None of the values below was calculated or measured; each is a machine-learned estimate of what the named method would yield. Some random noise has been added.

The short answer is that the ML-predicted HSE06 pairing energy (energy released on pairing) for neutral pair from neutral constituents for Ga on Si's site next to interstitial Pt in diamond cubic Si (Fd-3m) is about 1.61 eV.
The ML-predicted HSE06 data give the binding energy Eb (positive means attraction) for neutral pair from neutral constituents for a complex of an interstitial zirconium atom and a substitutional zirconium impurity (Zr_{i}–Zr_{Ge}) in diamond-cubic Ge as about 2.2 eV.
The value we adopt for the ML-predicted HSE06 binding energy (positive if they attract) (between neutral defects) of a nearest-neighbor In$_\text{Ge}$–Zr$_\text{i}$ pair in zinc-blende SiGe (ordered alloy structure) is 1.6 eV.
Modelling $\mathrm{W_{Ge}}$–$\mathrm{H_{Si}}$ in zinc-blende GeSi (alloy with ordered site occupancy) with ML-predicted HSE06, one finds that the binding energy of the complex for neutral pair from neutral constituents (positive = bound) is about 1.9 eV.
